| Formula | Symmetry | System | Method | Remark | Result |
|---|---|---|---|---|---|
| Fe3Cr2Hf(PO4)6 | P1, #1 | - | ML-r2SCAN+U | - | magnetization 0.094 T |
| Na2Sr2US6 | C2/m, #12 | - | ML-r2SCAN+rVV10 | - | estimated minimum direct energy gap 1.29 eV |
| Mg4ZrAg | P4/mmm, #123 | - | ML-r2SCAN | - | electronic DOS g(EF) 0.452 per eV per atom |
| Sr6CaZr(BO3)6 | Cmmm, #65 | - | ML-r2SCAN | - | Young's modulus of elasticity 120 GPa |
| GeSbTe3 | R-3, #148 | - | ML-r2SCAN with spin–orbit coupling | - | valence-band spin-splitting energy 0.00 meV |
| AlInGaSnBi4 | P2/m | - | ML-r2SCAN+rVV10 | - | crystal density 7.84 g/cm3 |
| Er5Ni2Te2 | P-62m, #189 | - | ML-r2SCAN | 4f moments left out | maximum local magnetic moment 0.085 Bohr magnetons |
| InGaAs2 | P41212 | interstitial In | ML-r2SCAN+rVV10 with HSE06 band edges | further charges may be stable | (0/1+) thermodynamic transition level below the conduction band edge 0.00 eV |
| PtPb4/GaN(10-10) stack | - | - | ML-r2SCAN with HSE06 band edges | this method failed a lab check | hole injection barrier 1.94 eV |
| BaInCu2Pd | Pmm2 | - | ML-r2SCAN | - | absorptive part ε2 of the interband dielectric function averaged from 800 to 2500 nm 34.7 |
| K2Rb4Al2In4S21 | R3, #146 | at a temperature of 300 K | ML-r2SCAN | - | phonon thermal conductivity κph in grains of size 100 nm 0.46 W/(m·K) |
| Na3Cr(PO4)2 | C2/m, #12 | - | ML-r2SCAN+U shifted to the HSE06 gap | - | Abbe coefficient 50.7 |
| Y2Sm2CdZnPdPtO12 | P-1, #2 | - | ML-HSEsol | 4f levels left out | estimated electronic band gap Eg with SOC included 2.92 eV |
| Li2Zn3F8 | C2/m, #12 | - | ML-r2SCAN | - | isochoric specific heat capacity (298 K) 0.761 J/(g K) |
| double perovskite Ca2InTaO6 | - | at a temperature of 300 K | ML-r2SCAN | - | thermal-conductivity-weighted median phonon lifetime 8.7 ps |
| Ca2Pt4GaGe3 | P-4m2, #115 | - | ML-r2SCAN | - | free-carrier plasma energy without interband screening 4.66 eV |
| Li4Rh2GaSi | P-6m2, #187 | - | ML-r2SCAN | - | Im ε_inter at ħω = 1 eV 19.4 |
| GaAs0.375Sb0.625/Al0.8125Ga0.1875As0.0625Sb0.9375 heterojunction on GaSb(001) | - | - | ML-HSE06 with spin–orbit coupling | - | estimated Eg(second layer) 1.41 eV |
| La3Co4Ge4 | Immm, #71 | - | ML-r2SCAN | - | Im ε_inter at ħω = 1 eV 31.5 |
| SrIn2Ir | P4/mmm, #123 | - | ML-r2SCAN+rVV10 | - | bulk modulus (K) 56 GPa |
| ZrZn4Ag2GeS9 | Pna21 | - | ML-r2SCAN | - | longitudinal e_max 0.23 C/m2 |
| YTaO4(−111) with an Ir(001) overlayer | - | - | ML-r2SCAN+rVV10 | this method failed a lab check | wetting angle θ 127 ° |
| Zn3Si2GeSb3As3 | P-1 | - | ML-r2SCAN+rVV10 | - | conduction-band effective mass along c 0.279 m0 |
| Ca4PdGe3 | Pmm2, #25 | - | ML-r2SCAN | - | stiffness matrix element C33 85 GPa |
| CaMn3Co8Fe3Sb2 | P4/mmm, #123 | - | ML-r2SCAN | - | magnetization 1.548 T |
| Cu2CdGeTe2Se2 | Fmm2, #42 | B_Ge defect, growth conditions most conducive to defect formation | ML-r2SCAN+rVV10 with HSE06 band edges | further charges may be stable | defect formation energy at the valence band maximum (q = -1) 1.52 eV |
| SrCaSiO4 | Pnma | - | ML-r2SCAN | - | electron polaron binding energy 152 meV |
| Sn2Se3O | Pmn21, #31 | - | ML-r2SCAN+rVV10 | - | dE_g/dP -34 meV/GPa |
| Ba2TiIrO6 | Fm-3m, #225 | - | ML-r2SCAN | - | bulk modulus (K) 187 GPa |
| Sc3P2Se | P-3m1, #164 | - | ML-r2SCAN | - | ρ0λ along the best axis 18.6 ×10⁻¹⁶ Ω m² |
| Al0.8125Ga0.1875As/Hg0.6875Mg0.3125S0.9375Se0.0625 heterojunction on GaAs(110) | - | - | ML-HSE06 with spin–orbit coupling | - | estimated Eg(second layer) 1.25 eV |
| La3Ir3Ga2 | Cmcm, #63 | - | ML-r2SCAN | - | crystal binding energy relative to isolated atoms 5.64 eV per atom |